Properties predicted by machine learning for real and hypothetical materials (not first-principles results)

ML-DFT-HSE06 run on Ca2NiGePd3O11 (space group P2_1/m) finished: predicted band gap = 2.5 eV
an ML model of the study of adsorption in HSE06+D4 (starting from r2SCAN's structures) run on (1 1 1) Ta2NiGa surface (space group F-43m) finished: adsorption energy of H by HSE06+D4 = -1.1 eV